Task: estimate the ML-DFT (r2SCAN) result for Cd2TbRuO6 (P21/c).
Answer: highest phonon frequency 720 cm-1

Q: What does ML-r2SCAN+rVV10 give for BaMgS$_2$ (Fdd2)?
A: The highest phonon frequency is 419 cm-1.

Q: What does ML-DFT (r2SCAN) give for Zn$_2$PdO$_4$ (P4$_1$22)?
A: The highest phonon frequency is 648 cm-1.

Q: What does ML-DFT (r2SCAN) give for Rb$_2$RuO$_3$ (Cmce)?
A: The highest phonon frequency is 815 cm-1.

Task: estimate the ML-DFT (r2SCAN) result for V$_{12}$CdSn$_8$PbO$_{48}$ (Pmm2).
Answer: highest phonon frequency 1005 cm-1

Task: estimate the ML-DFT (r2SCAN) result for TiFeTe (Pnma).
Answer: highest phonon frequency 288 cm-1

Q: What does ML-r2SCAN+rVV10 give for Fr$_2$LiYBr$_6$ (Fm$\bar{3}$m)?
A: The highest phonon frequency is 264 cm-1.

Q: What does ML-DFT (r2SCAN) give for Sr$_3$GeO (Pnma)?
A: The highest phonon frequency is 377 cm-1.

Q: What does ML-DFT (r2SCAN) give for SrRuGe (P4/nmm)?
A: The highest phonon frequency is 250 cm-1.

Task: estimate the ML-DFT (r2SCAN) result for ordered Mg$_{0.2}$Cd$_{0.8}$O (I$\bar{4}$).
Answer: highest phonon frequency 562 cm-1

Q: What does ML-DFT (r2SCAN) give for LiBaZnInF$_6$ (F$\bar{4}$3m)?
A: The highest phonon frequency is 485 cm-1.

Task: estimate the ML-r2SCAN+rVV10 result for CaP$_2$F$_{12}$ (P$\bar{1}$).
Answer: highest phonon frequency 987 cm-1

Task: estimate the ML-DFT (r2SCAN) result for K$_3$LuSi$_2$O$_7$ (P6$_3$/mmc).
Answer: highest phonon frequency 1103 cm-1

Q: What does ML-DFT (r2SCAN) give for Ra$_2$AuI$_3$ (P2$_1$/m)?
A: The highest phonon frequency is 128 cm-1.

Q: What does ML-DFT (r2SCAN) give for Ac2O3 (P-3m1)?
A: The highest phonon frequency is 516 cm-1.

Task: estimate the ML-DFT (r2SCAN) result for LaY7V8O32 (I-4).
Answer: highest phonon frequency 943 cm-1

Q: What does ML-DFT (r2SCAN) give for WNi14Al (P4/mmm)?
A: The highest phonon frequency is 349 cm-1.

Q: What does ML-DFT (r2SCAN) give for Cr2ScS4 (Cm)?
A: The highest phonon frequency is 384 cm-1.

Task: estimate the ML-r2SCAN+U result for ZnAlO3 (P-1).
Answer: highest phonon frequency 890 cm-1

Q: What does ML-r2SCAN+U give for NaNiO3 (C2/c)?
A: The highest phonon frequency is 862 cm-1.

Q: What does ML-DFT (r2SCAN) give for Ba5WN5 (C2/m)?
A: The highest phonon frequency is 842 cm-1.

Task: estimate the ML-DFT (r2SCAN) result for PdMnTiO$_6$ (P4$_2$nm).
Answer: highest phonon frequency 788 cm-1

Q: What does ML-r2SCAN+rVV10 give for Mg$_2$Sn$_2$AsP$_3$ (C2)?
A: The highest phonon frequency is 383 cm-1.

Task: estimate the ML-DFT (r2SCAN) result for Mg$_2$SnO$_4$ (Imma).
Answer: highest phonon frequency 718 cm-1